# Output of a DFT surrogate

ML-r²SCAN run on amorphous Al79Hf14Pb7 oxide (remark: a learned potential made the glass) finished: total dielectric constant (electronic + ionic) = 10.9
ML-r²SCAN run on PaO_x-inserted amorphous SiO₂/HfO₂ (remark: a learned potential made the glass; this method failed a lab check; the HfO2 is largely crystalline) finished: threshold voltage shift = -0.213 V
ML-HSE06 run on HoCa₂SbO₆ (space group P1) finished: electronic dielectric constant = 3.51
ML-r²SCAN run on Sr2Ru2Ga3 (space group C2/m) finished: bare plasma frequency ω_pl = 3.06 eV
ML-r²SCAN run on GeNbO₃ (space group Cmcm) finished: estimated band gap E_g = 0.00 eV
ML-r²SCAN run on Zn₂GeS₄ (space group I-42m), temperature: 300 finished: isotope-pure κ_ph at T = 300 K, averaged over directions (BTE, r2SCAN) = 12.8 W/m·K
ML-r²SCAN run on BaBScO₄ (space group Pnma) finished: CBM effective mass = 2.31 m0
ML-r2SCAN+rVV10 with HSE06 band edges run on MoSi₂N₄ monolayer on a TaC(100) electrode (remark: this method failed a lab check) finished: φ_Bn = 0.01 eV
ML-r²SCAN run on Pd₅B₂ contact on In₂AsP(110) finished: energy per unit interface area = 0.37 J/m^2
ML-r²SCAN run on LiZr₂Ge₄ (space group Cmcm) finished: ρ(300 K) = 32.1 μΩ cm
ML-r2SCAN+rVV10 run on Fe(110) on a WO₂(111) (tugarinovite structure) substrate (remark: this method failed a lab check) finished: interfacial cleavage energy = 2.52 J/m^2
ML-r²SCAN run on NiGa2 (space group Fddd), neutral Ni vacancy, Ni-rich finished: formation enthalpy = 1.15 eV